Estimates, from a fitted model

For each compound: ML-estimated lattice part of the thermal conductivity [W/(m K)]; ML-estimated Debye temperature [K]; ML-estimated mean atomic volume [Å³ per atom]
Na₂Cd₃Cr₂Te₂Se₅ is 1.00 173 26.4
Tl₂Ge₃O₄ is 1.89 197 18.85
Sr₀.₉Ge₀.₁S is 2.90 314 26.5
Ti0.16Nb0.64CoSb is 3.41 368 17.52
intermetallic EuMg₂In₂ is 2.92 221 27.0
intermetallic Mn₀.₈Ni₀.₂Al₃ is 3.83 525 14.62
RuLa1.2Ce0.8Se is 1.98 178 26.0